Output of a DFT surrogate for real and hypothetical materials (not first-principles results)

monoclinic Al$_{8}$Zn$_{5}$GaRh (C2/m)
functional: ML-r2SCAN meta-GGA
bulk modulus: 97 GPa

Pb(111) on top of NaF(110)
functional: ML-r2SCAN+rVV10 with HSE06 band edges
electron barrier: 3.46 eV

interface of Ba$_{0.5}$Pb$_{0.5}$Zr$_{0.5}$Sn$_{0.5}$O$_{3}$ with LaGaO$_{3}$ on a (001) SrTiO$_{3}$ substrate
functional: an ML model of a dielectric-dependent hybrid + spin-orbit coupling
remark: this method failed a lab check
electron barrier from the first layer into the second: 1.09 eV

monoclinic CuMg$_{2}$Nb$_{2}$O$_{8}$ (C2/c)
functional: ML-r2SCAN meta-GGA
hole mass: 10.4 m_e